# Predictions of a model fitted to DFT for real and hypothetical materials (not calculations)

orthorhombic Al6CaPd11Th3 in Ima2
functional: ML-DFT (r2SCAN)
sunlight absorbed by an opaque piece: 40.2 %

orthorhombic AsBSrZn3 in Cmcm
functional: ML-DFT (r2SCAN)
sunlight absorbed by an opaque piece: 52.9 %

monoclinic Al2Mg2Zn in C2/c
functional: ML-DFT (r2SCAN)
sunlight absorbed by an opaque piece: 20.5 %

monoclinic CaRh2Sb2 in C2/m
functional: ML-DFT (r2SCAN)
sunlight absorbed by an opaque piece: 49.8 %

tetragonal Au6Ca3Ge4Sn2Sr3 in P-4m2
functional: ML-DFT (r2SCAN)
sunlight absorbed by an opaque piece: 45.4 %

orthorhombic Nb2Ni8Po6SiTi4 in Cmmm
functional: ML-DFT (r2SCAN)
sunlight absorbed by an opaque piece: 49.6 %

tetragonal AgGe4Ir3La2 in P-4m2
functional: ML-DFT (r2SCAN)
sunlight absorbed by an opaque piece: 41.9 %

rhombohedral Al2Au4LaZr in R-3m
functional: ML-DFT (r2SCAN)
sunlight absorbed by an opaque piece: 41.8 %

orthorhombic AlAuCa2Ga12Pd2 in Cmcm
functional: ML-DFT (r2SCAN)
sunlight absorbed by an opaque piece: 29.1 %

monoclinic AgCa2Ir3SrZn2 in C2/m
functional: ML-DFT (r2SCAN)
sunlight absorbed by an opaque piece: 46.3 %

Zn8In6Pt in R-3
functional: ML-DFT (r2SCAN)
sunlight absorbed by an opaque piece: 19.1 %

rhombohedral Ca2Mg4PtRu in R3m
functional: ML-DFT (r2SCAN)
sunlight absorbed by an opaque piece: 38.0 %

orthorhombic Ag6Ga5 in Immm
functional: ML-DFT (r2SCAN)
sunlight absorbed by an opaque piece: 18.1 %

cubic Ag2NORa6 in Fm-3m
functional: ML-DFT (r2SCAN)
sunlight absorbed by an opaque piece: 57.0 %

tetragonal AuMg3Pt2 in P4/mmm
functional: ML-DFT (r2SCAN)
sunlight absorbed by an opaque piece: 24.2 %

Nb5Pt4Zn in P4/mmm
functional: ML-DFT (r2SCAN)
sunlight absorbed by an opaque piece: 35.6 %

cubic CoIrMnNb in F-43m
functional: ML-DFT (r2SCAN)
sunlight absorbed by an opaque piece: 46.2 %

trigonal Al2AsCoMgSi2Zn in P-3m1
functional: ML-DFT (r2SCAN)
sunlight absorbed by an opaque piece: 50.9 %

BaLa7Ag3Sn3Ge4Pt in P4/mmm
functional: ML-DFT (r2SCAN)
sunlight absorbed by an opaque piece: 50.6 %

orthorhombic Ge5V6 in Ibam
functional: ML-DFT (r2SCAN)
sunlight absorbed by an opaque piece: 46.4 %

tetragonal As2C4La3Ta2 in I4/mmm
functional: ML-DFT (r2SCAN)
sunlight absorbed by an opaque piece: 55.6 %

Ba5MnCrSb3 in P-3m1
functional: ML-DFT (r2SCAN)
sunlight absorbed by an opaque piece: 66.0 %

orthorhombic CaPdPt2Y in Imm2
functional: ML-DFT (r2SCAN)
sunlight absorbed by an opaque piece: 46.7 %

tetragonal CrRhTa in P4mm
functional: ML-DFT (r2SCAN)
sunlight absorbed by an opaque piece: 41.4 %